ML estimates (not first-principles results):

K2MgH4(001) [I4/mmm]/CaMg2Bi2(01-11) [P-3m1] junction, fit 4 by ML-r²SCAN+rVV10 with HSE06 band edges -> valence-band edge of K2MgH4 above that of CaMg2Bi2 -2.97 eV
orthorhombic BeSiTeS2 [Fdd2] by ML-r²SCAN and r²SCAN+rVV10 -> total (electronic + ionic) dielectric constant 8.0
rhombohedral ZnAgMgSr [R3m] by ML-r²SCAN -> E_form -0.19 eV per atom
orthorhombic AlSr3As3 [Cmce], (100) face, from the bulk band edges by ML-r²SCAN+rVV10 -> ionisation energy 3.57 eV
orthorhombic Fe2ZnGeN4 [I212121] by ML-HSE -> electronic dielectric constant 7.28
Tb3AuSiSe7 [P63], interstitial H, in the growth that favours it most by ML-r²SCAN with HSE06 band edges (remark: further charges may be stable) -> formation energy with the Fermi level at midgap 1.78 eV
SiO2(100) [I-42d]/SrY2O4(001) [Pnma] interface by ML-r²SCAN+rVV10 (remark: this method failed a lab check) -> separation work 2.53 J m-2
W, dilute Mo impurity by ML-r²SCAN -> enthalpy of solution from the pure element -0.11 eV
CsSr2NbSn6F30 [P-1] by ML-r²SCAN -> effective mass of electrons 9.8 m_0
triclinic C14H9MnO7 [P-1], paired Mn-on-C and C-on-Mn antisites, charge: 0 by ML-r²SCAN -> formation energy of a pair of neighbouring anti-site defects 2.48 eV
orthorhombic ScBC [Cmcm] by ML-r²SCAN -> plasma frequency 3.88 eV
film of Cd(0001) on SrHfO3(001) (orthorhombic perovskite type) by ML-r²SCAN+rVV10 with HSE06 band edges -> n-type Schottky barrier 2.02 eV
film of Ag(111) on GeO2(101) (rutile structure) by ML-r²SCAN+rVV10 with HSE06 band edges -> n-type Schottky barrier 0.47 eV
monoclinic Y6Na6ClF23 [Cm] by ML-GW (G0W0 from HSE06) -> estimated bandgap energy 10.61 eV
a-Ge38Nb22Se40 by ML-r²SCAN+rVV10 (remark: a learned potential made the glass) -> material density 5.29 g/cc
VH2(111) [Fm-3m]/AlGaAs2(112) [P-4m2] [zincblende (110)] contact by ML-r²SCAN+rVV10 with HSE06 band edges (remark: this method failed a lab check) -> n-type Schottky barrier 0.75 eV